Machine-learning estimates, not calculations

With surrogate HSE06, we obtain for Zn on Ge's site next to a vacancy of Ge in diamond-cubic Ge (Fd-3m) (remark: shallow levels aren't counted) a distance of the -1/-2 level below the conduction band of 0.46 eV.
Calculations on the nearest-neighbour configuration of one Li atom in an interstitial position and an empty In lattice site in ZB InP with surrogate HSE06 (remark: shallow levels aren't counted) yield a -1/-2 transition level relative to the CBM (downward) of 0.98 eV.
With ML-HSE06, we obtain for the V_As-K_i complex in zinc-blende GaAs (remark: shallow levels aren't counted) a distance of the 0/-2 level below the conduction band of 0.08 eV.
Calculations on Ti on Ga's site next to interstitial vanadium (V, which isn't a vacancy) in zinc-blende GaSb (F-43m) with ML-HSE06 hybrid DFT (remark: shallow levels aren't counted) yield a transition level below conduction band (+2/+1) of 0.42 eV.
With estimated HSE06, we obtain for As on Mg's site next to interstitial K in MgO (Fm-3m) (remark: shallow levels aren't counted) a charge transition level (+2/0) below the conduction band minimum of 2.15 eV.
With estimated HSE06, we obtain for Ca on Al's site next to Fe on Al's site in α-Al2O3 (R-3c) (remark: shallow levels aren't counted) a charge transition level (+1/0) below the conduction band minimum of 7.14 eV.
With estimated HSE06, we obtain for an extra Cr atom between lattice sites next to Ge occupying one Si site in β-Si3N4 (remark: shallow levels aren't counted) a charge transition level (-1/-2) below the conduction band minimum of 0.8 eV.
With ML-estimated HSE06, we obtain for an interstitial Cu atom adjacent to an interstitial Na atom in wurtzite ZnO (remark: shallow levels aren't counted) an energy of the +3/+2 transition below the conduction band bottom of 2.13 eV.
Calculations on Mg on Zn's site next to Si on Te's site in zinc-blende ZnTe with ML-predicted HSE06 (remark: shallow levels aren't counted) yield a 0/-2 transition level relative to the CBM (downward) of 1.5 eV.
With estimated HSE06, we obtain for a Ta atom occupying an Al site paired with Ti in place of one Al atom in wurtzite AlN (remark: shallow levels aren't counted) a E_C − ε(+1/0) of 1.45 eV.
Calculations on Bi on the Si sublattice with the Si vacancy as its nearest neighbour in zinc-blende SiGe (an ordered alloy) with ML-HSE06 (remark: shallow levels aren't counted) yield an energy of the -1/-2 transition below the conduction band bottom of 0.26 eV.
Calculations on a complex of carbon on the oxygen site and a nitrogen atom occupying an oxygen site in β-Ga2O3 (C2/m) with estimated HSE06 (remark: shallow levels aren't counted) yield a transition level below conduction band (+1/-1) of 1.15 eV.
Calculations on the first-neighbour pair formed by the V_Sn defect and Mg occupying one Sn site in alpha-SnO (P4/nmm) with surrogate HSE06 (remark: shallow levels aren't counted) yield a CBM-referenced depth of ε(0/-2) of 0.57 eV.
Calculations on Mg at a site normally held by Sn and one Ga atom in place of a host Sn atom side by side in rutile SnO2 (P42/mnm) with surrogate HSE06 (remark: shallow levels aren't counted) yield a -2/-3 level below the conduction band minimum of 0.82 eV.
With ML-predicted HSE06, we obtain for P on La's site next to W on La's site in rhombohedral LaAlO3 (remark: shallow levels aren't counted) a transition level below conduction band (-3/-4) of 0.19 eV.
Calculations on substitutional K on the Zr site immediately neighbouring a single Si atom replacing O in Hf0.5Zr0.5O2 in hafnia's polar orthorhombic form, with Hf and Zr in alternate (001) planes with surrogate HSE06 (remark: shallow levels aren't counted) yield a ε(-3/-4) measured down from the conduction band edge of 1.34 eV.